LaScNi2Ge4 (Amm2, #38) / ML-DFT-r2SCAN / elastic constant C66: 54.1 GPa